Sn(100)/single-layer TiS3 junction; ML-r2SCAN+rVV10; unrelaxed work of separation W_sep 0.43 J/m2
β-Al1.25Ga0.75O3/β-Al0.75In0.25GaO3 heterojunction (substrate: β-Al0.5Ga1.5O3(010)); an ML model of a dielectric-dependent hybrid with spin–orbit coupling (remark: this method failed a lab check); valence band offset (first layer relative to the second layer) -0.10 eV